Estimates, from a fitted model

# ML-estimated Debye temperature [K]; ML-estimated heat of formation [eV/atom]
LaPd4.94Rh0.06: 280 -0.51
SmTeGe: 262 -1.17
Y7I10 [C2/m]: 164 -1.38
LaC5: 474 -0.15
Eu2Si6Zn3O18: 468 -2.98
Be17Se2: 875 -0.20
TiIr3B4: 409 -0.54
Mn0.06Pt0.94: 240 -0.06
Mo5Si1.12P1.88: 452 -0.49
GdNi4Sb12: 258 -0.32
TbBr1.5Cl1.5: 161 -2.42
cesium stannate: 220 -1.87
Cu3Sn2: 277 -0.04
SrZnAsF: 323 -2.05
Au2Ru: 237 0.22
MgZnNi3: 388 -0.22
Zn3Bi4Se9: 185 -0.46
Hf3Mo2S10: 251 -1.34
SrGa0.31Al0.69Ge: 278 -0.55
Sr2Al9Pt3: 371 -0.79
Sc2InPt2: 247 -1.05
BaSc2As9: 263 -0.69
HfV2Ga3.4Si0.6: 440 -0.43
SrNiIn: 225 -0.31
Pb0.4Sn0.4In0.2Te0.2Zr0.8: 237 -0.62
Cr2PC [P63/mmc]: 663 -0.37
MoAl2: 530 -0.29
Ti3AuRu2: 349 -0.57
CsFe2Br2: 146 -0.95
Lu3Ag4Sn4: 239 -0.45
Pd10Au7: 226 -0.07
Mn12V5B16Mo3Au: 670 -0.48